Surrogate-model predictions

NdZn(111) (Pm-3m) deposited on Sb(0001) (R-3m)
functional: surrogate r²SCAN+rVV10
work of separation (WoS): 1.84 J m-2

P63/mmc Cd(10-10) on Cmc21 Bi2GeO5(100)
functional: surrogate r²SCAN+rVV10
remark: this method failed a lab check: work of separation
work of separation (WoS): 0.71 J m-2

Pnma Ni2Si(100) on Pnma GeSe(100)
functional: surrogate r²SCAN+rVV10
remark: this method failed a lab check: work of separation
work of separation (WoS): 1.8 J m-2

Ta5Si3(110) (I4/mcm) deposited on MgCu2(111) (Fd-3m)
functional: surrogate r²SCAN+rVV10
work of separation (WoS): 3.62 J m-2

CoSn2(100) (I4/mcm) deposited on MnIr(112) (P4/mmm)
functional: surrogate r²SCAN+rVV10
work of separation (WoS): 2.81 J m-2

W5Si3(100) (I4/mcm) deposited on V5Si3(100) (I4/mcm)
functional: surrogate r²SCAN+rVV10
work of separation (WoS): 5.9 J m-2

NbGa3(101) (I4/mmm) deposited on Ni3Si(110) (Pm-3m)
functional: surrogate r²SCAN+rVV10
work of separation (WoS): 4.24 J m-2

P-4m2 AlGaAs2(100) [zincblende (110)] on Cmcm BaCu4S3(011)
functional: surrogate r²SCAN+rVV10
work of separation (WoS): 1.11 J m-2